Calculated results with some random noise added

At the approximate HSE06 level, a complex of As on the Si sublattice and Mg at a site normally held by Si at nearest-neighbour separation in 4H-SiC shows a 0/-1 thermodynamic level (from VBM) of 1.33 eV.
According to approximate HSE06, a complex of C at a N site and Y on the Al site in wurtzite AlN (remark: C_N–Y_Al(+4) may not be converged) has a +4/+3 level, VBM-referenced of 0.26 eV.
At the approximate HSE06 level, a nearest-neighbor pair of a vacant hafnium site and fluorine on the oxygen site in polar orthorhombic HfO2 (remark: F_O–v_Hf(+1) can rearrange into a lower defect; the host may rearrange around F_O–v_Hf(+1); the host may rearrange around F_O–v_Hf(0); F_O–v_Hf can rearrange into a lower defect) shows a transition level above valence band (+1/0) of 1.67 eV.
At the approximate HSE06 level, the Cu interstitial as a nearest neighbour of a single Hf atom replacing Si in quartz (SiO2) (space group P3221) shows a +2/+1 level relative to the VBM of 1.59 eV.
According to approximate HSE06, Si on B's site next to a vacancy of B in cubic BAs (space group F-43m) has a transition level above valence band (0/-1) of -0.16 eV.
At the approximate HSE06 level, a carbon atom at an interstitial site in diamond shows a +1/0 charge-state transition energy above the VBM of 0.67 eV.